Machine-learning estimates, not calculations

surrogate DFT (r2SCAN) run on SiO2 [P3221], C migration by the interstitial mechanism, α-quartz, charge -2 finished: migration barrier = 2.07 eV